# Neural-network predictions for real and hypothetical materials

ML-DFT-r2SCAN run on Sn3Co5Ba (Cmcm) finished: colour CIELAB (L*) = 77.8
ML-DFT-r2SCAN run on InIrV2 (F-43m) finished: colour CIELAB (L*) = 78.9
ML-DFT-r2SCAN run on Er6Mn2Zn23SiPd8 (C2/m) finished: colour CIELAB (L*) = 81.9
ML-DFT-r2SCAN run on Zr4Al11Pd (Pmmm) finished: colour CIELAB (L*) = 79.0
ML-DFT-r2SCAN run on Co3Fe4Si (R-3m) finished: colour CIELAB (L*) = 78.4
ML-DFT-r2SCAN run on VHf3As4 (P3m1) finished: colour CIELAB (L*) = 74.4
ML-DFT-r2SCAN run on Rh3ZrCa2 (Cmmm) finished: colour CIELAB (L*) = 74.4
ML-DFT-r2SCAN run on Pd2ThGe2 (P4/nmm) finished: colour CIELAB (L*) = 75.8
ML-DFT-r2SCAN run on Sm5HfInIr5 (P42/mmc) finished: colour CIELAB (L*) = 76.5
ML-r²SCAN+rVV10 run on Sn3Tm8PSe3 (R-3m) finished: colour CIELAB (L*) = 69.3
ML-DFT-r2SCAN run on ZrNbSm2As4 (P2/m) finished: colour CIELAB (L*) = 68.5
ML-DFT-r2SCAN run on AlErHf (P4mm) finished: colour CIELAB (L*) = 78.7
ML-DFT-r2SCAN run on ScRhGe (P-62m) finished: colour CIELAB (L*) = 72.5
ML-DFT-r2SCAN run on Mg2RhSc2 (R-3) finished: colour CIELAB (L*) = 77.9
ML-DFT-r2SCAN run on Se2Rh3IrP4 (P-4m2) finished: colour CIELAB (L*) = 72.9
ML-DFT-r2SCAN run on NiCoLa4N2 (Cmm2) finished: colour CIELAB (L*) = 74.5
ML-DFT-r2SCAN run on ZnCu2RhY4 (R-3m) finished: colour CIELAB (L*) = 71.0
ML-DFT-r2SCAN run on SnPd5Ge (Cmmm) finished: colour CIELAB (L*) = 81.7
ML-DFT-r2SCAN run on TiPd4Mn2Sn (P4/mmm) finished: colour CIELAB (L*) = 75.3
ML-DFT-r2SCAN run on CuPd2Mn (P4/mmm) finished: colour CIELAB (L*) = 81.8
ML-DFT-r2SCAN run on CuGa3AlY3Si7 (P21/m) finished: colour CIELAB (L*) = 79.9
ML-DFT-r2SCAN run on In2Pd8Sr (C2/m) finished: colour CIELAB (L*) = 79.6
ML-DFT-r2SCAN run on Ir6VTa (P-6m2) finished: colour CIELAB (L*) = 82.5
ML-DFT-r2SCAN run on Al4AgCu3Ca2 (P-4m2) finished: colour CIELAB (L*) = 88.1